Calculated results with some random noise added

According to approximate r2SCAN, H interstitial in bcc Ta has a kinetic barrier to long-range diffusion (in all three dimensions) of 0.26 eV.
At the approximate r2SCAN level, the Cu interstitial in charge state +1 in diamond (remark: The lowest form's or the saddle's largest moves, in the smaller cell and then in HSE06, add up to over 0.8 Å, so HSE06's value is less sure) shows a kinetic barrier to long-range diffusion (in all three dimensions) of 0.06 eV.
At the approximate HSE06 level, the C_O-Mg_Hf pair in ferroelectric orthorhombic HfO2 shows a stabilization energy of the pair in C_O(+3) + Mg_Hf(-2) → C_O–Mg_Hf(+1) of 2.52 eV.
At the approximate HSE06 level, the Fe-on-Ga substitution as a nearest neighbour of Sn substituting for Ga in wurtzite GaN (space group P63mc) shows a binding energy for all-neutral constituents of 0.87 eV.
According to approximate HSE06, fluorine at an oxygen site next to magnesium in place of one silicon atom in α-quartz SiO2 (remark: F_O–Mg_Si(-3) may not be converged; at or just beyond a band edge in HSE06) has a charge transition level (-1/-3) below the conduction band minimum of 0.13 eV.
According to approximate HSE06, a nearest-neighbor pair of an extra, interstitial F atom and Te at a Si site in diamond cubic Si (space group Fd-3m) has a complex binding energy for total charge +1 of 1.09 eV.
At the approximate HSE06 level, one Mg atom in place of a host Al atom and F occupying one O site side by side in θ-Al2O3 shows a (+1/0) level measured from the valence band maximum of -0.4 eV.
At the approximate HSE06 level, magnesium at a hafnium site next to an yttrium atom occupying a zirconium site in HfZrO4 (space group Pc) (an ordered alloy) (remark: the host may rearrange around Mg_Hf(0)) shows a binding energy of the -1 complex of 0.46 eV.